formula & space group & functional & maximum squared thickness-shear coupling factor [%] \\
\hline
triclinic RbCoV$_{2}$O$_{7}$ & P1, no. 1 & ML-r2SCAN+U and HSE06 & 3.2 \\
SnGe2Si & I-42d & ML-r2SCAN & 0.1 \\
monoclinic H$_{8}$O & Cm, no. 8 & ML-r2SCAN & 5.2 \\
LaBiV2O8 & I-4m2 & ML-r2SCAN & 8.6 \\
MgIn2SnO6 & R3 & ML-r2SCAN & 1.2 \\
hexagonal Sr$_{2}$Ag$_{2}$AsP & P-6m2, no. 187 & ML-r2SCAN+rVV10 and r2SCAN & 0.2 \\
triclinic FeGe$_{4}$P$_{4}$ & P1, no. 1 & ML-r2SCAN & 0.3 \\
orthorhombic TiNbSbO$_{6}$ & Pna2$_{1}$, no. 33 & ML-r2SCAN & 9.4 \\
monoclinic B$_{4}$SnS$_{7}$ & Pc, no. 7 & ML-r2SCAN & 1.6 \\
orthorhombic Ba$_{2}$ZnHfS$_{5}$ & Cmc2$_{1}$, no. 36 & ML-r2SCAN & 0.7 \\
orthorhombic LaAlCo$_{2}$Bi$_{2}$O$_{9}$ & Amm2, no. 38 & ML-r2SCAN+U and HSE06 & 8.3 \\
monoclinic BaNb$_{2}$F$_{12}$ & C2, no. 5 & ML-r2SCAN+rVV10 and r2SCAN & 1.4 \\
rhombohedral CoCa$_{2}$TiO$_{6}$ & R3, no. 146 & ML-r2SCAN+U and HSE06 & 11.0 \\
orthorhombic CdBeS$_{2}$ & Pmn2$_{1}$, no. 31 & ML-r2SCAN & 1.2 \\
Y3FeO6 & Cmc21 & ML-r2SCAN+U and HSE06 & 1.0 \\
CuCdAlS3 & Cm & ML-r2SCAN+rVV10 and r2SCAN & 2.8 \\